Output of a DFT surrogate for possibly hypothetical materials (not first-principles results)

C12H15NO6 in P2_1, No. 4 (at 300 kelvin) was studied in ML-r2SCAN, where its monoisotopic lattice thermal conductivity equals 1.19 W/m·K.

Ba3BRuIrO9 in Cc, No. 9 (at 300 kelvin) was studied in ML-r2SCAN, where its monoisotopic lattice thermal conductivity equals 1.80 W/m·K.

Within ML-r2SCAN, ordered Cd0.5Hg0.5Te in R3m, No. 160 is found to have a Tr(κ_L)/3 of the isotopically pure material at room temperature (BTE, r2SCAN functional) of 1.21 W/m·K.

Within ML-r²SCAN+rVV10, Hg3V3Cs3As3S7 in P4/m, No. 83 (at 300 kelvin) is found to have a monoisotopic lattice thermal conductivity of 0.60 W/m·K.